Properties predicted by machine learning for materials that may not exist (not first-principles results)

formula; symmetry; functional; conduction spin splitting [meV]
Cs3PaO4; P3; ML-r2SCAN + spin-orbit coupling; 0.7
C4H7NO2S; P212121, #19; ML-r2SCAN + spin-orbit coupling; 0.0
C6H8SrBr2N2; P21/m, #11; ML-r2SCAN + spin-orbit coupling; 0.0
Rb5CuO2Se; P4/mmm, #123; ML-r2SCAN + spin-orbit coupling; 0.0
K2Sr7Te8; P-3m1, #164; ML-r2SCAN + spin-orbit coupling; 0.0
Sr3Ca3ZrS8; R-3m, #166; ML-r2SCAN + spin-orbit coupling; 0.0
La3PrAl4Se12; P-1, #2; ML-r2SCAN + spin-orbit coupling; 0.0
GaScF6; Fm-3m, #225; ML-r2SCAN + spin-orbit coupling; 0.0
Na3Al(PO4)2; P-1, #2; ML-r2SCAN + spin-orbit coupling; 0.0
RbK2NaI4; P2/m, #10; ML-r2SCAN + spin-orbit coupling; 0.0
CsRbNaP; P-3m1, #164; ML-r2SCAN + spin-orbit coupling; 0.0
Tl4RbI5; Immm; ML-r2SCAN + spin-orbit coupling; 0.0
LiNbSe3; R-3; ML-r2SCAN + spin-orbit coupling; 0.0
As2I4; P-1; ML-r2SCAN + spin-orbit coupling; 0.0
Ba7Ti2Nb7Ag7Se33; Amm2, #38; ML-r2SCAN + spin-orbit coupling; 0.1
Sr3SiC4Se; P1, #1; ML-r2SCAN + spin-orbit coupling; 0.1
As13H12ClNO2; P-1, #2; ML-r2SCAN + spin-orbit coupling; 0.0
Mg4Hg12GeO18; Fmmm, #69; ML-r2SCAN + spin-orbit coupling; 0.0
YMnF5; Immm, #71; ML-r2SCAN + spin-orbit coupling; 0.0
BiBrCl2; C2/m; ML-r2SCAN + spin-orbit coupling; 0.0
Zr2N2Se; Immm, #71; ML-r2SCAN + spin-orbit coupling; 0.0
Ge2Si5As5; P2/m, #10; ML-r2SCAN + spin-orbit coupling; 0.0
Rb2Zn2OTe2; Pmmm, #47; ML-r2SCAN + spin-orbit coupling; 0.0
Cs2AgKV2O7; C2/m, #12; ML-r2SCAN + spin-orbit coupling; 0.0